Surrogate-model predictions

ferroelectric orthorhombic HfO2, substitutional Ti on the Hf sublattice paired with a Ni_i interstitial
functional: surrogate HSE06
defect-pair binding energy for Ti_Hf(-2) + Ni_i(0) → Ti_Hf–Ni_i(-2): 0.7 eV

cuprite Cu2O, Li_Cu-Fe_i pair
functional: ML-predicted HSE06
energy released by the reaction Li_Cu(0) + Fe_i(+1) → Li_Cu–Fe_i(+1): 0.26 eV

InGaZnO4 [P2/m], Al_Ga-Sb_In pair, an ordered alloy
functional: ML-predicted HSE06
E_B (neutral): -0.01 eV

hexagonal GaN, complex of one Ga atom in an interstitial position and a single Li interstitial at nearest-neighbour separation
functional: surrogate HSE06
energy lowering upon pairing, Ga_i(+3) + Li_i(+1) → Ga_i–Li_i(+4): -1.02 eV

zinc-blende GaP, substitutional Mo on the Ga sublattice next to a Ti atom occupying a Ga site
functional: ML-predicted HSE06
fixed-charge binding energy (q = 0): 0.3 eV

β-Ga2O3, Nb on Ga's site next to W on Ga's site
functional: ML-estimated HSE06
binding energy (attraction positive) for Nb_Ga(+2) + W_Ga(+2) → Nb_Ga–W_Ga(+4): -1.28 eV

monoclinic ZrO2, nearest-neighbor pair of Si on the Zr site and In replacing a Zr atom
functional: ML-predicted HSE06
association energy for In_Zr(-1) + Si_Zr(-1) → In_Zr–Si_Zr(-2): 0.12 eV

alpha-Al2O3 [R-3c], Re_Al-Na_i pair
functional: ML-estimated HSE06
binding energy of the -3 complex: 1.42 eV

3C-SiC, Ti substituting for C adjacent to Be at a site normally held by Si
functional: ML-HSE06
binding energy associated with Be_Si(-1) + Ti_C(+1) → Be_Si–Ti_C(0): 2.99 eV

diamond cubic Si [Fd-3m], C_i-Si_i complex
functional: surrogate HSE06
energy lowering upon pairing, C_i(0) + Si_i(+1) → C_i–Si_i(+1): 3.22 eV

ZB GaAs, As replacing a Ga atom next to Li substituting for Ga
functional: surrogate HSE06
fixed-charge binding energy (q = -1): 0.68 eV

Hf0.5Zr0.5O2 in hafnia's polar orthorhombic form, with Hf and Zr in alternate (001) planes, complex of a Lu atom occupying a Zr site and Si at an O site
functional: ML-predicted HSE06
binding energy (positive if they attract) (Lu_Zr(-1) + Si_O(0) → Lu_Zr–Si_O(-1)): 0.17 eV

diamond (C), P_C-N_i pair
functional: estimated HSE06
binding energy for P_C(0) + N_i(-1) → P_C–N_i(-1): 1.56 eV

tungstenite (tungsten disulfide) [P6₃/mmc, hexagonal], defect pair of a vanadium interstitial and Si substituting for S
functional: ML-estimated HSE06
association energy ((Si_S-vanadiumᵢ)⁺¹ formed from Si_S⁻¹ + vanadiumᵢ⁺², positive = bound): 1.8 eV

rutile SnO2, Cu atom occupying a Sn site next to Ge replacing a Sn atom
functional: ML-predicted HSE06
binding energy with pair and constituents neutral: 0.4 eV

CuAu-type InGaAs2, Al_Ga-Sn_Ga pair, an ordered alloy
functional: estimated HSE06
neutral-state association energy: -0.02 eV

wurtzite AlN, potassium at an aluminum site beside beryllium at an aluminum site
functional: estimated HSE06
binding energy of the pair in charge state -1: 1.08 eV

B1 MgO, Sb_Mg substitution beside hafnium at a magnesium site
functional: ML-estimated HSE06
binding energy (positive if they attract) (between neutral defects): 1.55 eV

α-quartz SiO2, As in place of one Si atom next to Nb in place of one Si atom
functional: ML-estimated HSE06
binding energy (positive if they attract) (As_Si(-1) + Nb_Si(0) → As_Si–Nb_Si(-1)): 1.12 eV

orthorhombic Si2N2O, 1NN complex of N on the O sublattice with the N monovacancy
functional: ML-HSE06
binding energy (positive if they attract) (between neutral defects): 2.22 eV

h-BN [P63/mmc], In on the B sublattice with Nb occupying one B site as its nearest neighbour
functional: surrogate HSE06
binding energy (positive if they attract) (In_B(-1) + Nb_B(-1) → In_B–Nb_B(-2)): 1.27 eV

bixbyite In2O3, Cu atom at an interstitial site beside Hf replacing an In atom
functional: ML-predicted HSE06
association energy for Hf_In(+1) + Cu_i(+2) → Hf_In–Cu_i(+3): -0.71 eV

zinc-blende ZnSe, F_Se-Ti_Zn pair
functional: surrogate HSE06
binding energy, neutral complex from neutral partners: 0.63 eV

wurtzite ZnO, Cl_O-Mn_Zn complex
functional: surrogate HSE06
fixed-charge binding energy (q = +2): -0.52 eV

ZrSiO4 [I41/amd], La on Zr's site next to a vacancy of Zr
functional: surrogate HSE06
binding energy of the complex formed via La_Zr(-1) + v_Zr(-4) → La_Zr–v_Zr(-5): -0.83 eV

rhombohedral LaAlO3 [R-3c], Mg occupying one La site with F at an interstitial site as its nearest neighbour
functional: estimated HSE06
binding energy, neutral complex from neutral partners: 1.28 eV

bixbyite Sc2O3, one Te atom in place of a host O atom paired with the I_O substitutional defect at nearest-neighbour distance
functional: ML-predicted HSE06
binding energy (positive if they attract) (Fermi level at the conduction band's bottom): 0.64 eV

C-type Y2O3, C_i-Fe_i pair
functional: ML-estimated HSE06
binding energy in the neutral charge state: 1.38 eV

rutile GeO2, one S atom in place of a host O atom directly beside the Mg-on-Ge substitution
functional: ML-predicted HSE06
energy released by the reaction Mg_Ge(+1) + S_O(+4) → Mg_Ge–S_O(+5): 4.71 eV

zircon-type HfSiO4, I on O's site next to a vacancy of Si
functional: estimated HSE06
fixed-charge binding energy for I_O(+1) + v_Si(-4) → I_O–v_Si(-3): 4.35 eV